Estimated by a model fitted to DFT

Calculations on the nearest-neighbour configuration of interstitial F and the Co_i defect in h-BN (P63/mmc) with estimated HSE06 (remark: shallow levels aren't counted) yield a +1/0 level below the conduction band minimum of 3.01 eV. With ML-estimated HSE06, we obtain for C occupying one Zr site directly beside Lu at a site normally held by Si in zircon, ZrSiO4 (remark: shallow levels aren't counted) an energy of the -1/-3 transition below the conduction band bottom of 1.38 eV.